# Output of a DFT surrogate for materials that may not exist

With ML-r²SCAN, we obtain for Ba3Al2P4 (space group C2/c) (at 300 K) a median group velocity v_g of the heat carriers of 2.29 km/s.

Calculations on Ga2SnO4F2 (space group Pnma) (at 300 K) with ML-r²SCAN yield a median group velocity v_g of the heat carriers of 3.13 km/s.

Calculations on CsSmCdSe3 (space group Cmcm) (at 300 K) with ML-r²SCAN+rVV10 yield a median group velocity v_g of the heat carriers of 1.43 km/s.

With ML-r²SCAN, we obtain for Li2VO2N (space group Cmc21) (at 300 K) a median group velocity v_g of the heat carriers of 3.76 km/s.

With ML-r²SCAN, we obtain for MgMn₂ZnAg₂Cl₁₆ (space group P2₁/c, #14) (at 300 K) a median group velocity v_g of the heat carriers of 1.70 km/s.

With ML-r²SCAN, we obtain for strontium tin oxide (Sr₄Sn₃O₁₀) (space group Pmn2₁, #31) (at 300 K) a median group velocity v_g of the heat carriers of 2.87 km/s.

With ML-r²SCAN, we obtain for CAlN₂ (space group F4̄3m, #216) (at 300 K) a median group velocity v_g of the heat carriers of 5.45 km/s.

With ML-r²SCAN, we obtain for Sr₃Si₉B₃₆C (space group R3m, #160) (at 300 K) a median group velocity v_g of the heat carriers of 5.91 km/s.

With ML-r²SCAN, we obtain for Mg2SiGeAsN5 (space group P21) (at 300 K) a median group velocity v_g of the heat carriers of 4.38 km/s.

With ML-r²SCAN, we obtain for Heusler Ru₂TiSi (at 300 K) a median group velocity v_g of the heat carriers of 3.23 km/s.

Calculations on Ag3TaTeSe3 (space group R3m) (at 300 K) with ML-r²SCAN yield a median group velocity v_g of the heat carriers of 1.27 km/s.

With ML-r²SCAN, we obtain for barium indium aluminum telluride (BaInAlTe₄) (space group I222, #23) (at 300 K) a median group velocity v_g of the heat carriers of 1.41 km/s.

Calculations on PbCuAsO₄ (space group P1̄, #2) (at 300 K) with ML-r²SCAN yield a median group velocity v_g of the heat carriers of 1.66 km/s.

Calculations on iron manganese niobium oxide (FeMnNb₂O₇) (space group C2, #5) (at 300 K) with ML-r²SCAN+U yield a median group velocity v_g of the heat carriers of 2.73 km/s.

Calculations on aluminum copper rhodium oxide (Al₃Cu₂RhO₈) (space group Cmc2₁, #36) (at 300 K) with ML-r²SCAN+U yield a median group velocity v_g of the heat carriers of 3.70 km/s.

Calculations on Ba₄Fe₄NiSO₁₅ (space group Pnma, #62) (at 300 K) with ML-r²SCAN yield a median group velocity v_g of the heat carriers of 2.72 km/s.

With ML-r²SCAN, we obtain for magnesium chromium nitride (MgCrN₂) (space group P6₃/mmc, #194) (at 300 K) a median group velocity v_g of the heat carriers of 5.62 km/s.

Calculations on Ba5Ca3S8 (space group R-3m) (at 300 K) with ML-r²SCAN+rVV10 yield a median group velocity v_g of the heat carriers of 2.40 km/s.

With ML-r²SCAN, we obtain for Nb₄AlBiTeO₁₇ (space group C2/m, #12) (at 300 K) a median group velocity v_g of the heat carriers of 2.95 km/s.

Calculations on Pb₃SiO₅ (space group P2₁, #4) (at 300 K) with ML-r²SCAN+U yield a median group velocity v_g of the heat carriers of 1.46 km/s.

Calculations on Al₂Zn₂SiGeP₆ (space group P1̄, #2) (at 300 K) with ML-r²SCAN+rVV10 yield a median group velocity v_g of the heat carriers of 3.56 km/s.

Calculations on Ca4CuP3 (space group P63/mmc) (at 300 K) with ML-r²SCAN yield a median group velocity v_g of the heat carriers of 2.96 km/s.

With ML-r²SCAN+U, we obtain for Ba₃Ca₂Zn₂Co₃F₂₀ (space group P3̄1c, #163) (at 300 K) a median group velocity v_g of the heat carriers of 2.10 km/s.

Calculations on indium gallium antimonide (In₃GaSb₄) (space group I4̄2m, #121) (at 300 K) with ML-r²SCAN+rVV10 yield a median group velocity v_g of the heat carriers of 1.97 km/s.

Calculations on BiGeS4 (space group C2/m) (at 300 K) with ML-r²SCAN+rVV10 yield a median group velocity v_g of the heat carriers of 2.07 km/s.

Calculations on CoSr4O8 (space group C2/m) (at 300 K) with ML-r²SCAN+U yield a median group velocity v_g of the heat carriers of 2.79 km/s.

Calculations on KSrPS₄ (space group Pnma, #62) (at 300 K) with ML-r²SCAN+rVV10 yield a median group velocity v_g of the heat carriers of 1.74 km/s.

Calculations on CaRuSbO₆ (space group I4̄m2, #119) (at 300 K) with ML-r²SCAN yield a median group velocity v_g of the heat carriers of 3.23 km/s.

Calculations on LaZrSbO₆ (space group P312, #149) (at 300 K) with ML-r²SCAN yield a median group velocity v_g of the heat carriers of 2.74 km/s.

With ML-r²SCAN+U, we obtain for calcium magnesium fluoride (Ca₂MgF₆) (space group Cmce, #64) (at 300 K) a median group velocity v_g of the heat carriers of 3.31 km/s.

Calculations on samarium oxysulfide (space group P3̄m1, #164) (at 300 K) with ML-r²SCAN yield a median group velocity v_g of the heat carriers of 2.71 km/s.

Calculations on gadolinium tungsten oxide (GdWO₃) (space group P2₁/c, #14) (at 300 K) with ML-r²SCAN+U yield a median group velocity v_g of the heat carriers of 2.35 km/s.